| Compound | Method | Remark | W_ad (capped at 2γ_metal) [J m-2] |
|---|---|---|---|
| HfSi (210) covered by Ni (111) | ML-r2SCAN+rVV10 | this method failed a lab check | 4.0 |
| Nb2C (01−11) covered by Ag (001) | ML-r2SCAN+rVV10 | this method failed a lab check | 2.4 |
| MoN (0001) covered by TiN (001) | ML-r2SCAN+rVV10 | this method failed a lab check | 2.5 |
| SrF2 (111) covered by CuZn (110) | ML-r2SCAN+rVV10 | this method failed a lab check | 0.40 |
| baddeleyite-structured HfO2 (001) covered by Cd (0001) | ML-r2SCAN+rVV10 | this method failed a lab check | 0.6 |
| MoN (0001) covered by Bi (0001) | ML-r2SCAN+rVV10 | this method failed a lab check | 0.6 |
| K-terminated KMgF3 (001) covered by Pd (111) | ML-r2SCAN+rVV10 | this method failed a lab check | 0.43 |
| TaN-terminated ε-TaN-structured TaN (11−21) covered by Al3Sc (111) | ML-r2SCAN+rVV10 | this method failed a lab check | 2.6 |
| NbN (110) covered by AgMg (110) | ML-r2SCAN+rVV10 | this method failed a lab check | 2.2 |
| 4H-structured SiC (11−20) covered by Cr (110) | ML-r2SCAN+rVV10 | this method failed a lab check | 3.6 |
| Si-terminated Ti3SiC2 (0001) covered by Ti (0001) | ML-r2SCAN+rVV10 | this method failed a lab check | 4.9 |
| Pt2Si (112) covered by Al3Sc (111) | ML-r2SCAN+rVV10 | this method failed a lab check | 3.1 |